Rough figures, taken from calculations and perturbed at random.

If approximate HSE06 + SOC is used for In0.6875Al0.125Ga0.1875As0.5Sb0.5/In0.8125Al0.1875As0.875Sb0.125 on GaSb(110), the resulting hole barrier from the first layer into the second is about 0.62 eV.
Going by approximate dielectric-dependent hybrid + SOC, the hole barrier from the first layer into the second for the junction between β-Al0.75In0.25GaO3 and β-(Al0.625Ga0.375)2O3, coherently strained to (010)-oriented β-Ga2O3 (remark: this method failed a lab check: barrier for holes) should be 0.04 eV.
Next is the junction between GaAsSb (Sb content 87.5%) and GaSb, coherently strained to (001)-oriented GaSb, where approximate HSE06 + SOC puts the hole barrier from the first layer into the second at about 0.06 eV.
Using approximate HSE06 + SOC, we find that the hole barrier from the first layer into the second for the junction between Hg0.3125Cd0.6875S0.0625Te0.9375 and CdMgTe (Cd content 56.25%), coherently strained to (001)-oriented CdTe is 0.33 eV.
This section concerns the junction between InAlAs (In content 56.25%) and In0.875Ga0.125As0.625P0.375, coherently strained to (110)-oriented InP, whose hole barrier from the first layer into the second in approximate HSE06 + SOC is about -0.33 eV.
The approximate HSE06 + SOC hole barrier from the first layer into the second for the junction between In0.1875Ga0.8125As0.75P0.25 and AlGaAs (Al content 87.5%), coherently strained to (001)-oriented AlAs0.6875P0.3125 is about 0.38 eV.
Entry for the junction between ZnS and ZnMgS (Zn content 87.5%), coherently strained to (001)-oriented ZnS: approximate HSE06 + SOC hole barrier from the first layer into the second = 0.09 eV.
What does approximate HSE06 + SOC give for the hole barrier from the first layer into the second of Mg0.375Zn0.625O/ZnO on ZnO(10−10) (remark: this method failed a lab check: barrier for holes)? about -0.5 eV.
Note that the approximate HSE06 + SOC hole barrier from the first layer into the second for Al0.6875Ga0.3125P0.8125Sb0.1875/Ge on Ge(110) is -1.0 eV.
The hole barrier from the first layer into the second for In0.4375Ga0.5625As0.8125P0.1875/MgSe on InP(110), according to approximate HSE06 + SOC, is 1.97 eV.
In the case of AlSb/Al0.6875Ga0.3125Sb on Al0.5625Ga0.4375Sb(001), the hole barrier from the first layer into the second from approximate HSE06 + SOC is -0.1 eV.
Applied to the junction between AlGaN (Al content 56.25%) and AlGaN (Al content 6.25%), coherently strained to (0001)-oriented AlN (remark: this method failed a lab check: barrier for holes), approximate HSE06 + SOC gives the hole barrier from the first layer into the second as -0.5 eV.
Within the approximate HSE06 + SOC approximation, the hole barrier from the first layer into the second for the junction between GaSb and AlSb, coherently strained to (001)-oriented GaSb takes the value about 0.5 eV.
Going by approximate HSE06 + SOC, the hole barrier from the first layer into the second for Si0.75Ge0.25/Si0.9375Ge0.0625 on Si0.75Ge0.25(001) should be 0.1 eV.
Approximate HSE06 + SOC predicts the hole barrier from the first layer into the second for the junction between In0.25Al0.625Ga0.125As and AlAsP (P content 81.25%), coherently strained to (001)-oriented GaAs to be 0.53 eV.
The hole barrier from the first layer into the second for the junction between In0.375Ga0.625P0.375Sb0.625 and ZnCdSe (Zn content 75%), coherently strained to (110)-oriented InP, according to approximate HSE06 + SOC, is 1.15 eV.
Property: hole barrier from the first layer into the second; system: Hg0.25Cd0.75S/CdS on InP(110); approximate HSE06 + SOC value: about 0.26 eV.
Turning to the junction between InGaSb (In content 43.75%) and InAsSb (Sb content 62.5%), coherently strained to (001)-oriented InAs0.375Sb0.625 (remark: a layer has next to no gap), the approximate HSE06 + SOC hole barrier from the first layer into the second amounts to -0.07 eV.
